non-crystalline Si0.76Ta0.19Sc0.05OxNy (N/(N+O) = 0.37) was studied in ML-DFT (r2SCAN) (remark: a learned potential made the glass), where its energy of formation (E_form) equals -2.15 eV/atom.
triclinic Rb2U3O8(IrO3)2 (P-1) was studied in ML-DFT (r2SCAN), where its me* equals 12.6 m_0.